Approximate values from a learned model for real and hypothetical materials (not first-principles results)

crystal; symmetry; system; theory; work function [eV]
Nd2HfV5Ga7Os2; #12; (10-1) facet; ML-r2SCAN; 3.7